Estimated by a model fitted to DFT

Crystal & Theory & Remark & Result \\
\hline
P4/mbm Nb3B2(110) on P-3m1 Ag2F(01-11) & ML-estimated r²SCAN+rVV10 & - & work per unit area to separate the interface into two free surfaces 3.13 J/m² \\
Mg (0001)/N-terminated ε-TaN-structured TaN (11$\bar{2}$1) interface & ML-estimated r²SCAN+rVV10 & this method has passed no lab check, and failed one on pairs that react & reversible work per unit area to separate the interface into two free surfaces 2.22 J/m² \\
Nb$_2$Se (001)/Be (10$\bar{1}$1) & ML-estimated r²SCAN+rVV10 & - & work per unit area to separate the interface into two free surfaces 1.47 J/m² \\
P-6m2 MoP(0001) on Fm-3m DyH2(111) & ML-estimated r²SCAN+rVV10 & - & work per unit area to separate the interface into two free surfaces 2.91 J/m² \\